| crystal | space group | functional | maximum TSM electromechanical coupling k² [%] |
|---|---|---|---|
| SnMn2CaO6 | R3, rhombohedral | ML-r²SCAN+U and HSE06 | 2.5 |
| Al3Ga3Pb4O13 | Cm | ML-DFT (r2SCAN) | 16.1 |
| CoGaCrO4 | P4122 | ML-r²SCAN+U and HSE06 | 0.0 |
| Na3TeSeS4H | Pmn2_1, orthorhombic | ML-r²SCAN+rVV10 and r²SCAN | 2.2 |
| Ag4Al2Se4S | P6_3, hexagonal | ML-DFT (r2SCAN) | 3.3 |
| Cd3Te2S | Pc, monoclinic | ML-r²SCAN+rVV10 and r²SCAN | 1.4 |
| Sr9Te2Se4S3 | R3, rhombohedral | ML-r²SCAN+rVV10 and r²SCAN | 0.2 |
| In2Zn5Te8 | I-4m2, tetragonal | ML-r²SCAN+rVV10 and r²SCAN | 0.0 |
| ordered Cd0.25Zn0.75Se | P-43m, cubic | ML-r²SCAN+rVV10 and r²SCAN | 0.2 |
| Mo3AsSe4Br | P6_3mc, hexagonal | ML-r²SCAN+rVV10 and r²SCAN | 0.2 |
| TaScGe2O8 | I-4m2, tetragonal | ML-DFT (r2SCAN) | 2.1 |
| GaCd2AuSe4 | Pmn2_1, orthorhombic | ML-DFT (r2SCAN) | 2.4 |
| RhTa3(PO4)6 | R3 | ML-DFT (r2SCAN) | 0.5 |
| Al2Li2GeS6 | Cc, monoclinic | ML-DFT (r2SCAN) | 2.2 |
| WCoSrO6 | P312, trigonal | ML-r²SCAN+U and HSE06 | 1.3 |
| Ag2HgSiTeS3 | Cm | ML-r²SCAN+rVV10 and r²SCAN | 9.1 |
| Er2Si2O7 | P1 | ML-DFT (r2SCAN) | 2.8 |
| Ba4Al6O12Te | I-43m | ML-DFT (r2SCAN) | 1.4 |
| Al2Ge2Te3Se2 | P-42_1m, tetragonal | ML-r²SCAN+rVV10 and r²SCAN | 2.2 |
| Sm3AgGeS7 | P6_3, hexagonal | ML-DFT (r2SCAN) | 9.7 |
| Hg3TeSe2 | Cc, monoclinic | ML-r²SCAN+rVV10 and r²SCAN | 1.4 |
| Cu2AgAsS4 | I-42m, tetragonal | ML-DFT (r2SCAN) | 1.3 |
| V3TmO8 | P1, triclinic | ML-r²SCAN+U and HSE06 | 6.7 |
| VNbRaO6 | P3, trigonal | ML-DFT (r2SCAN) | 2.9 |